{"compound": "Ra2MgTe3O12", "space_group": "R-3m", "method": "ML-r²SCAN", "linear pressure coefficient of Eg [meV/GPa]": 66}
{"compound": "KSO3Cl", "space_group": "P-3m1", "method": "ML-r2SCAN+rVV10", "linear pressure coefficient of Eg [meV/GPa]": 33}
{"compound": "NiKBr3", "space_group": "P6_3/mmc", "method": "ML-r2SCAN+U+rVV10", "linear pressure coefficient of Eg [meV/GPa]": -56}
{"compound": "ZnSr2O2H2", "space_group": "I4/mmm", "method": "ML-r2SCAN+rVV10", "linear pressure coefficient of Eg [meV/GPa]": 14}
{"compound": "SnFe4Se8", "space_group": "C2/m", "method": "ML-r²SCAN", "linear pressure coefficient of Eg [meV/GPa]": -38}
{"compound": "InAs2O6", "space_group": "Pnma", "method": "ML-r²SCAN", "linear pressure coefficient of Eg [meV/GPa]": 31}
{"compound": "Ti12H14Cu3N16O6", "space_group": "P-1", "method": "ML-r2SCAN+rVV10", "linear pressure coefficient of Eg [meV/GPa]": -4}
{"compound": "TiCa4N4", "space_group": "P-1", "method": "ML-r²SCAN", "linear pressure coefficient of Eg [meV/GPa]": 23}
{"compound": "Cu2CdMg4S4O2", "space_group": "P-1", "method": "ML-r²SCAN", "linear pressure coefficient of Eg [meV/GPa]": 55}
{"compound": "Cu3Pr3Sb4", "space_group": "I-43d", "method": "ML-r2SCAN+rVV10", "remark": "4f levels left out", "linear pressure coefficient of Eg [meV/GPa]": -2}
{"compound": "PtOS", "space_group": "P3m1", "method": "ML-r2SCAN+rVV10", "linear pressure coefficient of Eg [meV/GPa]": -109}
{"compound": "AgNi2CuLi2F9", "space_group": "Fddd", "method": "ML-r2SCAN+U", "linear pressure coefficient of Eg [meV/GPa]": -24}
{"compound": "Bi6La2Se3O9", "space_group": "Pm", "method": "ML-r²SCAN", "linear pressure coefficient of Eg [meV/GPa]": 11}
{"compound": "KAl3As2S2", "space_group": "I-4m2", "method": "ML-r2SCAN+rVV10", "linear pressure coefficient of Eg [meV/GPa]": -25}
{"compound": "Pd2In2O7", "space_group": "Fd-3m", "method": "ML-r²SCAN", "linear pressure coefficient of Eg [meV/GPa]": 18}
{"compound": "WInBa2O6", "space_group": "I4/mmm", "method": "ML-r2SCAN+U", "linear pressure coefficient of Eg [meV/GPa]": -8}
{"compound": "InMg2AgSe4", "space_group": "I-42m", "method": "ML-r2SCAN+rVV10", "linear pressure coefficient of Eg [meV/GPa]": 54}
{"compound": "CoV2CaSrO8", "space_group": "R-3", "method": "ML-r²SCAN", "linear pressure coefficient of Eg [meV/GPa]": -19}
{"compound": "RaTi5O11", "space_group": "P21/c", "method": "ML-r²SCAN", "linear pressure coefficient of Eg [meV/GPa]": 11}
{"compound": "CaSiSO6", "space_group": "P312", "method": "ML-r²SCAN", "linear pressure coefficient of Eg [meV/GPa]": 42}
{"compound": "SnAgLa3S7", "space_group": "P6_3", "method": "ML-r2SCAN+rVV10", "linear pressure coefficient of Eg [meV/GPa]": -6}
{"compound": "GaAgO2", "space_group": "C2/m", "method": "ML-r²SCAN", "linear pressure coefficient of Eg [meV/GPa]": 20}
{"compound": "PdHfS3", "space_group": "Ama2", "method": "ML-r2SCAN+rVV10", "linear pressure coefficient of Eg [meV/GPa]": -66}